Cu3In7BeRb (space group P21/m) by ML-r²SCAN → density of electronic states at εF 0.33 per eV per atom
Pb(111) on a SrF2(110) substrate by ML-r²SCAN+rVV10 → equilibrium interfacial distance d0 3.1 Å
V2WSrO8 (space group P-3m1) by ML-r²SCAN → largest sphere-integrated spin magnetic moment 0.7 μB
SbSeCl3 (space group C2/c) by ML-r²SCAN+rVV10 shifted to the HSE06 gap → optical anisotropy Δn in the long-wavelength limit 0.20